Estimates, from a fitted model

# ML-estimated volume per atom [Å³/atom]; ML-estimated total thermal conductivity [W/(cm K)]; ML-estimated coefficient of thermal expansion [10⁻⁶/K]; ML-estimated volume modulus [GPa]
Cu0.52Ag0.48GaSe2: 23.1 0.016 8.3 59
Gd2PtSO4: 14.37 0.027 10.0 133
CrTeS4: 21.1 0.020 14.0 33.7
TlCd2InCu2O7: 12.86 0.032 8.3 141
Pt2MnIn: 16.17 0.39 12.5 159
Hg3.8Sn0.2SCl6: 26.9 0.0040 31.7 19.5
K6Be3Bi4O12 (P-1): 16.95 0.013 21.4 36.9
Ca3PtC3N3: 16.79 0.032 13.3 64
RbMnCoO4 (Cmcm): 14.21 0.027 14.0 63
Cs4PdSb2: 43.3 0.0048 31.2 15.1
AlCl2H: 20.1 0.055 26.1 14.8
KTiCuBF10: 13.45 0.013 17.0 24.7
ZnFe3P3O12 (Imma): 11.37 0.034 6.8 118
CdC3SIO3F4: 18.49 0.010 25.3 11.0
Ba3B2O6: 15.79 0.023 14.6 62
KFeP4O12: 13.35 0.030 12.6 45.1
As0.85Sb0.15: 23.0 0.029 14.4 44.8
HgH2C2NCl2: 16.54 0.010 28.6 11.5
RbMg2Nb3O10 (P4/mmm, #123): 13.60 0.017 9.3 90
Li2Mn3(SeO3)4: 13.69 0.018 17.3 45.2
KBeVO4: 14.16 0.032 18.7 43.1
K3GaO3: 18.10 0.019 21.8 45.9
NaNdCdTe3: 32.3 0.008 18.0 26.8
Be2AsH7PbO9: 9.80 0.012 18.0 43.6